ML estimates for possibly hypothetical materials.

Ge₇Si₂₅ (space group P1, no. 1), P replacing Ge | ML-r²SCAN with HSE06 band edges (remark: further charges may be stable) | E(+/0) - E_VBM 1.03 eV
yttrium niobate (space group I4₁/a, no. 88), N replacing O | ML-r²SCAN with HSE06 band edges (remark: further charges may be stable) | E(+/0) - E_VBM 1.95 eV